Rough figures, taken from calculations and perturbed at random

| compound | space group | system | theory | remark | result |
|---|---|---|---|---|---|
| zinc-blende GaAs | - | complex of Se replacing an As atom and a Se atom occupying an As site | approximate HSE06 | - | energy lowering upon pairing, Se_As(+1) + Se_As(+1) → Se_As–Se_As(+2) 0.19 eV |
| wurtzite AlN | P63mc | zinc replacing an aluminum atom paired with the aluminum vacancy | approximate HSE06 | Zn_Al–v_Al(+1) can rearrange into a lower defect; Zn_Al–v_Al can rearrange into a lower defect; v_Al can rearrange into a lower defect | binding energy (attraction positive) for Zn_Al(0) + v_Al(+1) → Zn_Al–v_Al(+1) 0.24 eV |